BaCo$_2$Sb$_2$ (No. 12); ML-r²SCAN; ε$_2$ at 1 eV excluding the intraband (Drude) term 21.2
Y$_3$ScAg$_3$Ir (No. 166); ML-r²SCAN; ε$_2$ at 1 eV excluding the intraband (Drude) term 27.7
Y$_3$Mg$_3$Au$_2$ (No. 189); ML-r²SCAN; ε$_2$ at 1 eV excluding the intraband (Drude) term 34.2
PaRu$_3$ (No. 221); ML-r²SCAN; ε$_2$ at 1 eV excluding the intraband (Drude) term 47.5
HfNbN2 (R-3m); ML-r²SCAN; ε$_2$ at 1 eV excluding the intraband (Drude) term 35.2
PtNiAlGe$_2$ (No. 119); ML-r²SCAN; ε$_2$ at 1 eV excluding the intraband (Drude) term 27.4
Sc$_{10}$Co$_5$Au$_3$C$_5$Cl$_2$ (No. 156); ML-r²SCAN; ε$_2$ at 1 eV excluding the intraband (Drude) term 25.4
CaY5Te6 (C2/m); ML-r2SCAN+rVV10; ε$_2$ at 1 eV excluding the intraband (Drude) term 4.28
Ga$_6$Co$_{15}$IrPt$_2$ (No. 1); ML-r²SCAN; ε$_2$ at 1 eV excluding the intraband (Drude) term 44.7
Ba5Ni2Zn5 (C2/m); ML-r²SCAN; ε$_2$ at 1 eV excluding the intraband (Drude) term 29.5
CaHf$_5$Cl$_6$ (No. 12); ML-r²SCAN; ε$_2$ at 1 eV excluding the intraband (Drude) term 4.20
La2YCu2Al7 (R-3m); ML-r²SCAN; ε$_2$ at 1 eV excluding the intraband (Drude) term 34.8